Estimates from a network trained on simulations for materials that may not exist (not first-principles results)

SYIn (space group P4/nmm) by ML-r2SCAN → absorption cross section per particle volume (C_abs/V) for a small sphere immersed in water, 700 to 1350 nm 6.18 μm²/μm³
AuRhBaSi₂ (space group I4̄m2) by ML-r2SCAN → absorption cross section per particle volume (C_abs/V) for a small sphere immersed in water, 700 to 1350 nm 7.92 μm²/μm³
Ag₃PtMg₄ (space group P4/mmm) by ML-r2SCAN → absorption cross section per particle volume (C_abs/V) for a small sphere immersed in water, 700 to 1350 nm 2.22 μm²/μm³
AgCu₄Ni (space group Pmmn) by ML-r2SCAN → absorption cross section per particle volume (C_abs/V) for a small sphere immersed in water, 700 to 1350 nm 4.15 μm²/μm³
Rh₂Pt₄SnIn₃La₂Li₄ (space group Pm) by ML-r2SCAN → absorption cross section per particle volume (C_abs/V) for a small sphere immersed in water, 700 to 1350 nm 5.56 μm²/μm³
Ga₂Cu₃Sc (space group P6₃/mmc) by ML-r2SCAN → absorption cross section per particle volume (C_abs/V) for a small sphere immersed in water, 700 to 1350 nm 4.39 μm²/μm³
PtRh₂W₂ (space group C2/c) by ML-r2SCAN → absorption cross section per particle volume (C_abs/V) for a small sphere immersed in water, 700 to 1350 nm 3.16 μm²/μm³
GaNi₇Ca₂N₃ (space group P3m1) by ML-r2SCAN → absorption cross section per particle volume (C_abs/V) for a small sphere immersed in water, 700 to 1350 nm 7.63 μm²/μm³